Estimates for ideal, clean interfaces

Task: estimate the ML-estimated r²SCAN+rVV10 result for rutile iridium oxide (100) deposited on tetragonal chromium dioxide (101).
Answer: work of separation 3.58 J/m²

Task: estimate the ML-estimated r²SCAN+rVV10 result for tetragonal Sr2ZnN2(001) deposited on rhombohedral NaRhO2(10-14).
Answer: work of separation 1.09 J/m²

Q: What does ML-estimated r²SCAN+rVV10 give for Pm-3n V3Sn(100) on P-43m Cu3NbS4(100) (remark: this method failed a lab check: work of separation)?
A: The work of separation is 1.75 J/m².

Q: What does ML-estimated r²SCAN+rVV10 give for cubic V3Sb(110) deposited on cubic BaNbO3(100)?
A: The work of separation is 3.81 J/m².

Q: What does ML-estimated r²SCAN+rVV10 give for cubic V3Sn(100) deposited on β-In2S3(001) (remark: this method failed a lab check: work of separation)?
A: The work of separation is 2.13 J/m².

Task: estimate the ML-estimated r²SCAN+rVV10 result for L12 trinickel silicide (100) deposited on olivine-type beryllium aluminate (100) (remark: this method failed a lab check: work of separation).
Answer: work of separation 1.94 J/m²

Q: What does ML-estimated r²SCAN+rVV10 give for Si-ended trimolybdenum silicide (110) covered by platinum(111) (remark: this method has passed no lab check, and failed one on pairs that react)?
A: The work of separation is 4.63 J/m².

Task: estimate the ML-estimated r²SCAN+rVV10 result for cubic cobalt monosilicide (100) deposited on tetragonal NaMgAs(001) (remark: this method failed a lab check: work of separation).
Answer: work of separation 1.21 J/m²

Task: estimate the ML-estimated r²SCAN+rVV10 result for Pm-3n Cr3Si(110) on Fd-3m Gd2Sn2O7(110) (remark: this method failed a lab check: work of separation).
Answer: work of separation 2.5 J/m²

Task: estimate the ML-estimated r²SCAN+rVV10 result for tetragonal Ga2AsP(100) [zincblende (110)] deposited on orthorhombic calcium titanate (010).
Answer: work of separation 0.63 J/m²

Q: What does ML-estimated r²SCAN+rVV10 give for P-3m1 SrMg2Bi2(10-11) on P212121 KAs(001)?
A: The work of separation is 0.45 J/m².

Q: What does ML-estimated r²SCAN+rVV10 give for orthorhombic Y3Ge4(001) deposited on hexagonal strontium(10-10)?
A: The work of separation is 1.49 J/m².

Q: What does ML-estimated r²SCAN+rVV10 give for L21 Co2FeAl(110) deposited on cubic SrMg(100)?
A: The work of separation is 2.19 J/m².

Q: What does ML-estimated r²SCAN+rVV10 give for B2 TiTc(110) deposited on orthorhombic barium zinc oxysulfide (110) (remark: this method failed a lab check: work of separation)?
A: The work of separation is 2.55 J/m².

Q: What does ML-estimated r²SCAN+rVV10 give for orthorhombic AgCu2PS4(010) deposited on tetragonal barium triselenide (100)?
A: The work of separation is 0.44 J/m².

Q: What does ML-estimated r²SCAN+rVV10 give for cubic sodium chloride (100) deposited on cubic potassium chloride (100)?
A: The work of separation is 0.2 J/m².